Approximate values from a learned model for materials that may not exist

Q: What does ML-r²SCAN+U give for the (0 0 1) triclinic Al1 Co1 Cs1 F12 Sc1 Zn1 surface in #2 (from the bulk band edges)?
A: The ionization energy is 8.60 eV.

Q: What does ML-r²SCAN+rVV10 give for W2C (101) (Pbcn) grown on CoAsS (010) (Pca2_1) (remark: this method failed a lab check)?
A: The work of separation is 2.85 J/m².

Task: estimate the ML-r2SCAN meta-GGA result for orthorhombic Al1 Cu1 Pt1 Rh1 in #47.
Answer: plasma frequency 5.15 eV

Task: estimate the ML-r2SCAN meta-GGA result for the (0 0 1) tetragonal As5 Be4 Zr1 surface in #87.
Answer: work function 5.24 eV

Task: estimate the ML-r²SCAN with HSE06 band edges result for substitutional nitrogen on the oxygen site in orthorhombic Ga1 La1 O3 in #62 (at the allowed chemical potentials that minimize its formation energy) (remark: further charges may be stable).
Answer: formation energy with Fermi level in mid gap 2.05 eV

Q: What does ML-r²SCAN+rVV10 give for RuAl (100) (Pm-3m) grown on CaS (100) (Fm-3m) (remark: this method failed a lab check)?
A: The work of separation is 2.08 J/m².

Q: What does ML-r2SCAN meta-GGA give for trigonal C7 Cr2 Ni2 Ti10 in #164?
A: The phonon-limited resistivity at 300 K is 61 μΩ cm.

Q: What does ML-r²SCAN+rVV10 with HSE06 band edges give for the BeF2 (10-11) (P3_121)/GaAs (100) (F-43m) heterojunction?
A: The valence offset (film less substrate) is -7.09 eV.

Task: estimate the ML-r²SCAN+rVV10 with HSE06 band edges result for Pa-3 RuS2(100) on P2/c GdTaO4(010), fit 2 (remark: 4f levels left out).
Answer: valence offset (film less substrate) 2.60 eV

Task: estimate the ML-r2SCAN meta-GGA result for monoclinic In4 O17 Ra1 Si5 in #11 (remark: without LO-TO splitting).
Answer: highest zone-center phonon 1110 cm⁻¹

Task: estimate the ML-r2SCAN meta-GGA result for Al8Zn2Cu20B3Pd12 in P4/mmm.
Answer: plasma frequency 4.55 eV

Q: What does ML-r²SCAN+rVV10 give for the (20-21) hexagonal Ag3 Cu2 K1 surface in #191?
A: The work function is 3.34 eV.

Q: What does ML-r²SCAN with HSE06 band edges give for LaPd3 on GaN(10-10) (remark: this method failed a lab check)?
A: The electron barrier is 1.10 eV.

Q: What does ML-r2SCAN meta-GGA give for LiLaAl in Imma?
A: The shear modulus is 25.2 GPa.

Task: estimate the ML-HSE06 hybrid DFT result for substitutional gold on the aluminum site in tetragonal Al1 Ga3 P4 in #121 (remark: further charges may be stable).
Answer: transition level above valence band (0/-1) 0.70 eV

Task: estimate the ML-r2SCAN meta-GGA result for AgZn2AlO4 in I-42m.
Answer: static dielectric constant 9.1

Task: estimate the ML-r2SCAN meta-GGA result for the (110) surface of TlF2 in Pbcn.
Answer: adsorption energy of Cl by r2SCAN 0.88 eV

Q: What does ML-G0W0 with spin-orbit coupling give for monoclinic Cd1 Na2 S2 in #14?
A: The estimated band gap is 3.29 eV.

Task: estimate the ML-r2SCAN meta-GGA result for ZrTi12Ru3O4 in Pmmn.
Answer: shear modulus 90 GPa

Task: estimate the ML-r²SCAN+rVV10 result for the (1 0 0) tetragonal Co1 Ge1 S3 surface in #141.
Answer: surface energy 0.37 J/m²

Task: estimate the ML-r²SCAN with HSE06's shift result for amorphous Ti40Al39Te21 oxide (remark: a learned potential made the glass; this method failed a lab check).
Answer: estimated Tauc gap 3.94 eV

Q: What does ML-r2SCAN meta-GGA give for TaCoAl metallic glass (atomic ratio Ta:Co:Al = 70:17:13) (remark: a learned potential made the glass; the modulus is about 15% above a fully relaxed glass's)?
A: The Young's modulus is 150 GPa.

Q: What does ML-r2SCAN meta-GGA give for RbGaH2AsO4F3 in C2/c?
A: The formation energy is -1.99 eV per atom.

Q: What does ML-r2SCAN meta-GGA give for a-Sr16.1Si14.5Y9.7O59.7 (remark: a learned potential made the glass)?
A: The formation energy is -3.32 eV/atom.